Rough figures, taken from calculations and perturbed at random

A substitutional yttrium impurity at the aluminum site adjacent to an oxygen self-interstitial (Y$_{Al}$–O$_{i}$) in sapphire (aluminum oxide) was studied in approximate HSE06, where its association energy (Y$_{Al}^{+}$ + O$_{i}^{+}$ -> (Y$_{Al}$–O$_{i}$)$^{2+}$, positive means attraction) equals 0.5 eV.
A substitutional indium impurity at the gallium site adjacent to a substitutional oxygen impurity at the nitrogen site (In$_{Ga}$–O$_{N}$) in gallium nitride was studied in approximate HSE06, where its association energy (neutral defects, positive means attraction) equals 0.16 eV.
A substitutional molybdenum impurity at the tungsten site adjacent to a substitutional phosphorus impurity at the selenium site (Mo$_{W}$–P$_{Se}$) in 2H-tungsten diselenide was studied in approximate HSE06, where its association energy (neutral defects, positive means attraction) equals -0.16 eV.
Within approximate HSE06, a substitutional boron impurity at the silicon site adjacent to a substitutional gallium impurity at the silicon site (B$_{Si}$–Ga$_{Si}$) in zinc-blende SiGe (an ordered alloy) (remark: B_Si–Ga_Si(-2) can rearrange into a lower defect; B_Si(-1) can rearrange into a lower defect) is found to have an association energy (B$_{Si}^{-}$ + Ga$_{Si}^{-}$ -> (B$_{Si}$–Ga$_{Si}$)$^{2-}$, positive means attraction) of -0.18 eV.
An oxygen monovacancy adjacent to an oxygen monovacancy (V$_{O}$–V$_{O}$) in zircon-type hafnium silicate was studied in approximate HSE06, where its association energy (V$_{O}^{2-}$ + V$_{O}^{-}$ -> (V$_{O}$–V$_{O}$)$^{3-}$, positive means attraction) equals 0.26 eV.
A substitutional gallium impurity at the silicon site adjacent to copper at an interstitial site (Ga$_{Si}$–Cu$_{i}$) in quartz (silica) (P3$_2$21, no. 154) was studied in approximate HSE06, where its association energy (neutral defects, positive means attraction) equals 6.49 eV.
Within approximate HSE06, a substitutional nitrogen impurity at the oxygen site adjacent to a substitutional tin impurity at the gallium site (N$_{O}$–Sn$_{Ga}$) in β-gallium(III) oxide is found to have an association energy (N$_{O}^{+}$ + Sn$_{Ga}^{+}$ -> (N$_{O}$–Sn$_{Ga}$)$^{2+}$, positive means attraction) of -0.27 eV.
Na on Sr's site next to Sc on Ti's site in tetragonal SrTiO3 (I4/mcm) was studied in approximate HSE06 (remark: sensitive to the host's soft mode; the perfect host can distort, which the reference lacks), where its association energy (Na$_{Sr}^{-}$ + Sc$_{Ti}^{-}$ -> (Na$_{Sr}$–Sc$_{Ti}$)$^{2-}$, positive means attraction) equals 0.01 eV.
A substitutional silicon impurity at the lanthanum site adjacent to a substitutional silicon impurity at the lanthanum site (Si$_{La}$–Si$_{La}$) in hexagonal lanthana (P$\bar{3}$m1, no. 164) was studied in approximate HSE06, where its association energy (Fermi level at the host's own trapped hole's level, positive means attraction) equals -0.04 eV.
Within approximate HSE06, a substitutional gallium impurity adjacent to iron at an interstitial site (Ga$_{Si}$–Fe$_{i}$) in silicon is found to have an association energy (Ga$_{Si}^{-}$ + Fe$_{i}^{+}$ -> (Ga$_{Si}$–Fe$_{i}$)$^{0}$, positive means attraction) of 0.08 eV.
A substitutional beryllium impurity adjacent to a substitutional nitrogen impurity (Be$_{C}$–N$_{C}$) in cubic diamond (carbon) was studied in approximate HSE06, where its association energy (Be$_{C}^{-}$ + N$_{C}^{+}$ -> (Be$_{C}$–N$_{C}$)$^{0}$, positive means attraction) equals 3.65 eV.
A substitutional calcium impurity at the aluminum site adjacent to a substitutional lithium impurity at the aluminum site (Ca$_{Al}$–Li$_{Al}$) in aluminum nitride was studied in approximate HSE06, where its association energy (Fermi level in the middle of the gap, positive means attraction) equals -0.9 eV.
A boron monovacancy adjacent to hydrogen at an interstitial site (V$_{B}$–H$_{i}$) in h-boron nitride (P6$_3$/mmc, no. 194) was studied in approximate HSE06 (remark: v_B can rearrange into a lower defect), where its association energy (V$_{B}^{-}$ + H$_{i}^{0}$ -> (V$_{B}$–H$_{i}$)$^{-}$, positive means attraction) equals 5.92 eV.
A substitutional gallium impurity at the zinc site adjacent to a substitutional tin impurity at the zinc site (Ga$_{Zn}$–Sn$_{Zn}$) in zinc oxide was studied in approximate HSE06, where its association energy (Fermi level at the valence band maximum, positive means attraction) equals -1.22 eV.
A substitutional nitrogen impurity at the carbon site adjacent to a carbon monovacancy (N$_{C}$–V$_{C}$) in 3C-silicon carbide (F$\bar{4}$3m, no. 216) was studied in approximate HSE06, where its association energy (N$_{C}^{+}$ + V$_{C}^{0}$ + 2 e⁻ -> (N$_{C}$–V$_{C}$)$^{-}$, positive means attraction) equals 0.86 eV.
Within approximate HSE06, a substitutional aluminum impurity at the germanium site adjacent to a substitutional nitrogen impurity at the oxygen site (Al$_{Ge}$–N$_{O}$) in alpha-quartz germania (remark: Al_Ge–N_O(+2) has rearranged away from the named sites; the host may rearrange around Al_Ge–N_O(+2); the host may rearrange around N_O(+2)) is found to have an association energy (Al$_{Ge}^{0}$ + N$_{O}^{2+}$ -> (Al$_{Ge}$–N$_{O}$)$^{2+}$, positive means attraction) of 2.05 eV.